Learned estimates of DFT results for materials that may not exist (not simulated directly).

Formula  Symmetry  Method  Result
Mn3Pt5  P4/mmm, No. 123  ML-r2SCAN  largest sphere-integrated spin magnetic moment 4.05 Bohr magnetons
Sr3Ga10Ag6Rh3Au4  Imm2, No. 44  ML-r2SCAN  ε″ (interband, 5 eV) 5.68
In5Sn5Pt4Rh6  Pmmn, No. 59  ML-r2SCAN  density of states at the Fermi level with spin-orbit coupling 0.353 per eV per atom
Ta5Ga2Fe8Pd5  C2/m, No. 12  ML-r2SCAN  ε″ (interband, 1 eV) 42.4